Estimates, from a fitted model

Table. ML-estimated shear modulus [GPa].
YRhPd2O7, 74
Co₂F₆Na, 26.6
tetragonal ICrS₀.₁Se₁.₉ [I4̄2d], 14.5
CoMnO₁₀Pr₃Sb, 69
As₂O₁₃S₄, 9.6
Ni2Sn, 49.5
Ca₅Co₆InLiSi₈, 57
Cd2Ge, 25.9
divanadium phosphide, 109
Sm₀.₃Dy₀.₇, 21.1
NiRh2O4, 47.8
DyMgNi₄, 58
Ni₂Pr₂Y, 14.7
Ta₄C₂.₆₅₃₂Co₀.₀₂₆₈, 164
Gd₁.₉Lu₀.₁SrAl₂O₇, 109
AgAs₃O₁₂Si₄, 28.6